These calculated values have been blurred a little, so none is exact.

With exchange and correlation described by approximate HSE06, the energy change on moving the impurity from bulk silicon to the interface for Se substituting for Ge or Si at the Si/Si$_{0.75}$Ge$_{0.25}$(001) interface (at a coverage of 1.66 × 10¹⁴ atoms cm⁻²) (remark: the alloy is an ordered stand-in) is -0.05 eV.
Within the approximate HSE06 approximation, the E$_{m}$ in the (0 0 1) plane for interstitial Mo (Mo$_\text{i}$) diffusion in GaN (P6$_{3}$mc, no. 186, wurtzite, doubly positive, unpaired electrons: 2) takes the value about 0.9 eV.
Property: ΔΦ$_{Bn}$; system: B_Si at the a-Ti$_{0.50}$Si$_{0.50}$/Si contact (sample 14, plane 1, site 3, neighbours: 4 Ti, 2 Si); approximate HSE06 (Ansatz, unrelaxed, k points: 2) value: 0.2 eV.
Approximate r2SCAN predicts the binding energy of the solute-vacancy pair (positive when bound) for V$_\text{Pt}$-mediated Zn$_\text{Pt}$ diffusion in Pt (Fm$\bar{3}$m, no. 225, fcc) to be 0.0 eV.
As for Re migration by the vacancy mechanism in Pt (Fm-3m, fcc, on Pt's site, paired with a vacancy of Pt), the diffusivity activation energy E$_{A}$ with approximate r2SCAN comes out at about 2.97 eV.
Note that the approximate r2SCAN diffusivity activation energy E$_{A}$ for V$_\text{Ag}$-mediated Pt$_\text{Ag}$ diffusion in Ag (Fm$\bar{3}$m, no. 225, fcc) is about 2.24 eV.
For the hole barrier height of crystalline HfN on an amorphous ZrO$_{2}$ substrate, with 2 O/nm² at the interface (remark: a learned potential made the glass; doubtful), approximate r2SCAN with HSE06 band edges yields about 4.10 eV.
Applied to MoSeTe on PtTeSe (remark: this method failed a lab check: barrier for holes), approximate r2SCAN+rVV10 with HSE06 band edges gives the valence band offset of PtTeSe with respect to MoSeTe as -0.7 eV.
For the barrier to long-range migration in three dimensions of interstitial Br (Br$_\text{i}$) diffusion in CSi (F$\bar{4}$3m, no. 216, 3C, singly negative) (remark: The final single points moved r2SCAN's barrier by -0.14 eV, so it depends on the k-points, or on which electronic state a run finds), approximate HSE06 yields 1.7 eV.
